# Approximate values from a learned model (not simulated directly)

A C_{P} center in GaCa3P3 (Pnma) was studied in ML-r²SCAN with HSE06 band edges (remark: further charges may be stable), where its transition level ε(0/-) measured from the VBM equals 0.23 eV.

Within ML-DFT-HSE06, Rb vacancy in RbZn(SO4)Cl (P21/c) (remark: further charges may be stable) is found to have a transition level ε(0/-) measured from the VBM of 0.74 eV.

C on P's site in CdAlPS (R3m) was studied in ML-r²SCAN+rVV10 with HSE06 band edges (remark: further charges may be stable), where its transition level ε(0/-) measured from the VBM equals 0.22 eV.

Vanadium substituting for Si in silicon(IV) selenide (P2_1/c) was studied in ML-DFT-HSE06 (remark: further charges may be stable), where its transition level ε(0/-) measured from the VBM equals 1.42 eV.

A N_{S} center in CZGeS (I-4) was studied in ML-DD-RSH-CAM (remark: further charges may be stable), where its transition level ε(0/-) measured from the VBM equals 1.31 eV.

A Ga_{Ca} center in Ca2Se3O8 (P-1) was studied in ML-r²SCAN with HSE06 band edges (remark: further charges may be stable), where its transition level ε(0/-) measured from the VBM equals 2.89 eV.

Within ML-r²SCAN with HSE06 band edges, a Va_{Sr} center in LiSrP (P6_3/mmc) (remark: further charges may be stable) is found to have a transition level ε(0/-) measured from the VBM of 0.05 eV.

Within ML-DD-RSH-CAM, a Mg_{Y} center in YSrF5 (C2/c) (remark: further charges may be stable) is found to have a transition level ε(0/-) measured from the VBM of 3.93 eV.

Within ML-r²SCAN with HSE06 band edges, an Al_{Si} center in Be2Zn2SiSnGe2As8 (P-42_1m) (remark: further charges may be stable) is found to have a transition level ε(0/-) measured from the VBM of 0.03 eV.

A Ge_{i} center in Ga4GeO8 (C2/m) was studied in ML-r²SCAN with HSE06 band edges (remark: further charges may be stable), where its transition level ε(0/-) measured from the VBM equals 4.21 eV.

A Li_{Zn} center in ZnSr2N2 (I4/mmm) was studied in ML-DD-RSH-CAM (remark: further charges may be stable), where its transition level ε(0/-) measured from the VBM equals 0.77 eV.

Within ML-DFT-HSE06, Bi on O's site in Ba2MgWO6 (Fm-3m) (remark: further charges may be stable) is found to have a transition level ε(0/-) measured from the VBM of 3.04 eV.

Within ML-r²SCAN with HSE06 band edges, a N_{O} center in gallium orthotantalate (P2/c) (remark: further charges may be stable) is found to have a transition level ε(0/-) measured from the VBM of 2.24 eV.

Within ML-DFT-HSE06, a Mg_{Zn} center in defect chalcopyrite zinc aluminum telluride (remark: further charges may be stable) is found to have a transition level ε(0/-) measured from the VBM of 2.49 eV.

A Rh_{Sr} center in Al2Sr2O5 (Fmmm) was studied in ML-r²SCAN with HSE06 band edges (remark: further charges may be stable), where its transition level ε(0/-) measured from the VBM equals 2.97 eV.

Within ML-DFT-HSE06, N on O's site in In3GaO6 (R-3) (remark: further charges may be stable) is found to have a transition level ε(0/-) measured from the VBM of 1.94 eV.